A machine-learned model estimated all of the following values to approximate the stated functional; they are not calculations or measurements. Some random noise has been added.

Note that the ML-predicted DFT-HSE06 complex binding energy for neutral pair from neutral constituents (energy cost of separating the pair) for Co on the Ga site next to interstitial Pt in beta-Ga2O3 is 0.5 eV.
We consider a defect pair of a platinum-for-silicon substitution and a boron-for-silicon substitution (Pt(Si)–B(Si)) in alpha-quartz SiO2 (P3221, #154), for which the ML-predicted DFT-HSE06 Eb for neutral defects (energy cost of separating the pair) is 2.86 eV.
As for B-terminated aluminium diboride-structured TaB2(0001) coated with In(101), with F at a dose of 1.2e15 cm^-2 at the boundary (remark: this method has passed no lab check, and failed one on pairs that react), the film-substrate work of separation (including relaxation, with the impurity remaining on the surface where it is more stable) with ML-predicted r2SCAN+rVV10 comes out at about 0.5 J m⁻².
The table lists the ML-predicted DFT-r2SCAN minimum segregation energy (interface minus semiconductor interior, at the most favourable site) for a single Zn atom replacing Si at the interface between RhSi and Si(110) (remark: an idealized interface) as about -2.1 eV.
For the binding energy Eb for neutral defects (isolated defects minus complex) for the C–F complex (C_{S}–Fᵢ) in 2H-WS₂ (P6₃/mmc), the ML-predicted DFT-HSE06 value is about 2.7 eV.
For α-MoB-structured MoB(112) covered first with an amount of F equivalent to 1/3 ML and then with Au(111) (remark: this method has passed no lab check, and failed one on pairs that react), ML-predicted r2SCAN+rVV10 gives the relaxed film-substrate work of separation as 1.1 J m⁻².
For P at a site normally held by Si at the interface of TiNi2Ga on Si(001) (remark: an idealized interface), the best-site segregation energy at the ML-predicted DFT-r2SCAN level of theory is -0.6 eV.
Based on ML-predicted DFT-HSE06, the binding energy (separated minus paired, all defects neutral) for a single Te vacancy next to Zr on the Te sublattice in MoTe2 monolayer is estimated at about 0.4 eV.
The entry for a F–vacancy defect pair (F_Ge–Va_Ge) in zinc-blende GeSi (#216, an ordered alloy) records the ML-predicted DFT-HSE06 binding energy (positive if they attract) (between neutral defects) as 2.15 eV.
The ML-predicted DFT-HSE06 neutral-interstitial binding energy for a vacancy decorated with two Sn on adjacent substitutional sites in diamond-cubic Ge (Fd-3m) with interstitial Pd attached is 2.6 eV.
ML-predicted DFT-r2SCAN predicts the best-site segregation energy for substitutional N on the Ge site sitting between the Pt film and the Ge(111) surface (remark: an idealized interface) to be about -1.97 eV.
Estimated relaxed interfacial work of separation for the interface between Cr(110) and Fe2P-structured Pd2Si(10-11) containing 0.14 ML of F (remark: not checked against measurements) (ML-predicted DFT-r2SCAN): about 2.25 J m⁻².
Entry for an interface between NbGe2 and Si(110) containing an interstitial H atom (remark: an idealized interface): ML-predicted DFT-r2SCAN energy of segregation (dopant at the optimal interface site minus dopant in the semiconductor) = -1.1 eV.
If you need the dopant segregation energy (positive if the dopant prefers the semiconductor interior to every interface site) for an interstitial N atom at the interface of Si(111) with an overlayer of Cd (remark: an idealized interface), ML-predicted DFT-r2SCAN gives -1.23 eV.
In ML-predicted DFT-HSE06, the pairing energy (energy cost of separating the pair) for neutral defects associated with Te on Ge's site next to interstitial Mn in diamond-cubic Ge (Fd-3m) is about 0.78 eV.
Using ML-predicted DFT-r2SCAN, we find that the interfacial segregation energy for a substitutional N atom at the Fe3Si/Si(111) interface (remark: an idealized interface) is -1.5 eV.
Method: ML-predicted DFT-r2SCAN; property: segregation energy (best interface site versus semiconductor bulk, negative values favour pile-up); structure: the C_i defect at the IrGa/Si(111) interface (remark: an idealized interface); value: about -0.8 eV.
As for substitutional sulfur on the tellurium site neighboring substitutional boron on the cadmium site in zincblende cadmium(II) telluride (F4̄3m), the binding energy (neutral pair from neutral constituents, positive if bound) with ML-predicted DFT-HSE06 comes out at 0.4 eV.
